Estimated by a model fitted to DFT

Within ML-estimated HSE06 hybrid DFT, a pair made of tellurium incorporated on the oxygen sublattice and hydrogen in an interstitial position in monoclinic hafnium oxide (P21/c) (remark: shallow levels aren't counted) is found to have an E(+5/+7) - E_VBM of 0.68 eV. A pair made of magnesium incorporated on the silicon sublattice and fluorine in an interstitial position in 4H-silicon carbide (P63mc) was studied in ML-estimated HSE06 hybrid DFT (remark: shallow levels aren't counted), where its E(−1/0) - E_VBM equals 1 eV.